Estimates, from a fitted model

# ML-estimated band gap E_g [electron volts]
hexagonal Zn0.95Cd0.05O [P63mc, No. 186]: 3.07
Ba2HgSe3: 1.97
In8S2.9Te12.1: 1.09
Na2In2SnS6: 2.65
KSmSiO4: 6.41
NaScSe1.95S0.05O6: 5.47
Pb3V2(WO4)4: 1.79
Sc5AgS8: 1.89
BaNdZnP5O16: 6.68
LiDyS2: 3.37
Cd4MnS5: 2.64
CsPbBr0.35Cl2.65: 2.85
Li2ZnSiTe4: 1.88
BaAl4Te7: 2.33
Ta0.3Hf0.5N0.7O1.5: 2.96
Al3CoO6: 3.55
BaV2ZnO7: 2.78
Li3HoGe2O7: 5.53
Ba0.94Sr0.06MnSbF: 1.09
Na5GaGe2: 0.78
Cs2SnI5.8Cl0.2: 1.30
monoclinic K4In2Ge8O21 [P21/c, No. 14]: 4.26
Ga1.6Sb0.4Te0.3: 0.60
Hf0.92Zr0.08O2: 5.56